compound; symmetry; functional; remark; result
orthorhombic calcium cadmium arsenide Ca₂CdAs₂; Pmmn, #59; ML-DFT (r2SCAN); -; formation energy -1.11 eV/atom
trigonal manganese nickel antimonide Mn₃Ni₄Sb₅; P3₁, #144; ML-DFT (r2SCAN); -; bulk modulus 97 GPa
Si₃Ge with an amorphous Si₀.₇Nb₀.₃O₂.₁₅ overlayer; -; ML-r2SCAN with hybrid band edges; "a learned potential made the glass; this method failed a lab check"; electron barrier 1.34 eV
tetragonal Y₄Pd₃Cu₉ intermetallic; I4/mmm, #139; ML-DFT (r2SCAN); -; predicted band gap 0.00 eV